Surrogate-model predictions

* monoclinic HfO2, As on the O sublattice directly beside the H interstitial: ML-HSE06 binding energy (positive if they attract) (As_O(+7) + H_i(+1) → As_O–H_i(+8)) -1.31 eV
* wurtzite GaN, Ag atom occupying a Ga site next to a Ga interstitial: ML-estimated HSE06 complex binding energy with E_F at mid-gap 4.51 eV